Values estimated by a neural network for possibly hypothetical materials (not first-principles results).

At the ML model of a dielectric-dependent hybrid with spin–orbit coupling level, the junction between β-Ga₁.₇₅Al₀.₂₅O₃ and β-In₀.₅Al₀.₅GaO₃, coherently strained to (010)-oriented β-In₀.₂₅Ga₁.₇₅O₃ (remark: this method failed a lab check) shows a conduction-band edge of β-Al₀.₅In₀.₅GaO₃ above that of β-Al₀.₂₅Ga₁.₇₅O₃ of -0.25 eV.
At the ML model of a dielectric-dependent hybrid with spin–orbit coupling level, the junction between KNb₀.₇₅Ta₀.₂₅O₃ and SrHfO₃, coherently strained to (001)-oriented SrTiO₃ (remark: this method failed a lab check) shows a conduction-band edge of SrHfO₃ above that of KTa₀.₂₅Nb₀.₇₅O₃ of 3.02 eV.
According to an ML model of a dielectric-dependent hybrid with spin–orbit coupling, the junction between β-Al₀.₂₅In₀.₂₅Ga₁.₅O₃ and β-In₀.₅Al₀.₅GaO₃, coherently strained to (001)-oriented β-Al₁.₂₅Ga₀.₇₅O₃ (remark: this method failed a lab check) has a conduction-band edge of β-Al₀.₅In₀.₅GaO₃ above that of β-Al₀.₂₅In₀.₂₅Ga₁.₅O₃ of -0.09 eV.
At the ML model of a dielectric-dependent hybrid with spin–orbit coupling level, the junction between KNbO₃ and NaTaO₃, coherently strained to (001)-oriented PrScO₃ (remark: this method failed a lab check) shows a conduction-band edge of NaTaO₃ above that of KNbO₃ of 0.92 eV.
According to an ML model of a dielectric-dependent hybrid with spin–orbit coupling, the junction between Ca₀.₅Pb₀.₅Zr₀.₇₅Sn₀.₂₅O₃ and Sr₀.₅Ba₀.₅HfO₃, coherently strained to (001)-oriented SrTiO₃ (remark: this method failed a lab check) has a conduction-band edge of Ba₀.₅Sr₀.₅HfO₃ above that of Ca₀.₅Pb₀.₅Zr₀.₇₅Sn₀.₂₅O₃ of 0.08 eV.
According to an ML model of a dielectric-dependent hybrid with spin–orbit coupling, the junction between LaInO₃ and La₀.₅Bi₀.₅In₀.₅Y₀.₅O₃, coherently strained to (001)-oriented Ba₀.₅Pb₀.₅ZrO₃ (remark: this method failed a lab check) has a conduction-band edge of La₀.₅Bi₀.₅In₀.₅Y₀.₅O₃ above that of LaInO₃ of -0.03 eV.
At the ML model of a dielectric-dependent hybrid with spin–orbit coupling level, the junction between β-In₀.₂₅Al₀.₇₅GaO₃ and β-Al₀.₅In₀.₂₅Ga₁.₂₅O₃, coherently strained to (001)-oriented β-Al₀.₇₅Ga₁.₂₅O₃ (remark: this method failed a lab check) shows a conduction-band edge of β-Al₀.₅In₀.₂₅Ga₁.₂₅O₃ above that of β-Al₀.₇₅In₀.₂₅GaO₃ of -0.25 eV.
At the ML model of a dielectric-dependent hybrid with spin–orbit coupling level, AgTaO3/LaGaO3 on GdScO3(001) (remark: this method failed a lab check) shows a conduction-band edge of LaGaO₃ above that of AgTaO₃ of 1.72 eV.
According to an ML model of a dielectric-dependent hybrid with spin–orbit coupling, the junction between SrZrO₃ and CaGeO₃, coherently strained to (001)-oriented Ba₀.₅Ca₀.₅TiO₃ (remark: this method failed a lab check) has a conduction-band edge of CaGeO₃ above that of SrZrO₃ of -1.95 eV.
At the ML model of a dielectric-dependent hybrid with spin–orbit coupling level, the junction between Ca₀.₅Ba₀.₅HfO₃ and NaSbO₃, coherently strained to (001)-oriented KNbO₃ (remark: this method failed a lab check) shows a conduction-band edge of NaSbO₃ above that of Ba₀.₅Ca₀.₅HfO₃ of -3.37 eV.
According to an ML model of a dielectric-dependent hybrid with spin–orbit coupling, the junction between β-AlGa₀.₅In₀.₅O₃ and β-Ga₀.₅Al₁.₅O₃, coherently strained to (−201)-oriented β-Ga₂O₃ (remark: this method failed a lab check) has a conduction-band edge of β-Al₁.₅Ga₀.₅O₃ above that of β-AlIn₀.₅Ga₀.₅O₃ of 0.92 eV.
According to an ML model of a dielectric-dependent hybrid with spin–orbit coupling, the junction between Bi₀.₅La₀.₅ScO₃ and SrSnO₃, coherently strained to (001)-oriented LaYO₃ (remark: this method failed a lab check) has a conduction-band edge of SrSnO₃ above that of La₀.₅Bi₀.₅ScO₃ of -1.11 eV.